Learned estimates of DFT results for possibly hypothetical materials (not simulated directly):

[ML-r2SCAN meta-GGA] orthorhombic Mg5(PrO3)3F [Pnma]: CBM effective mass = 0.89 m_e
[ML-r2SCAN+rVV10] monoclinic CuMgBeS3 [C2/m]: bulk elastic modulus = 74 GPa
[ML-r2SCAN with HSE06 band edges] LaRh2 on ZnS(001) (remark: this method failed a lab check): electron injection barrier = 0.84 eV
[ML-HSE06 + spin-orbit coupling] Al0.5Ga0.5As0.0625Sb0.9375/InxGa1−xAs (x = 0.125) heterostructure on a (001) In0.3125Ga0.6875As substrate (remark: this method failed a lab check): valence band offset (Al0.5Ga0.5As0.0625Sb0.9375 relative to In0.125Ga0.875As) = 0.66 eV
[ML-r2SCAN+U] tetragonal Ca5Ni5Te13 [P4/m], pair of Ni_Ca and Ca_Ni antisite defects, charge: 0: close anti-site pair energy = 1.86 eV
[ML-HSE06 hybrid DFT] monoclinic RbBiF4·H2O (1 0 0) surface [C2/c], from the bulk band edges: ionisation energy = 7.34 eV
[ML-r2SCAN+rVV10] orthorhombic Si7NiIr5 [Pmn2_1]: estimated VBM–CBM gap = 0.00 eV
[ML-r2SCAN+rVV10] Rb2Te [Fm-3m], (111) surface: ionisation energy = 3.44 eV